Estimates for ideal, clean interfaces

Within ML-predicted r2SCAN+rVV10, ZrH2 (101) [I4/mmm] deposited on CaNb2O6 (100) [Pbcn] (remark: this method failed a lab check: work of separation) is found to have a work of separation W_sep of 0.36 J/m².